Neural-network predictions for real and hypothetical materials (not calculations)

Compound; Space group; Functional; Hole mass parallel to the c-axis [m0]
B8CuO16Pr2; P21/c, no. 14; ML-DFT-r2SCAN; 10.1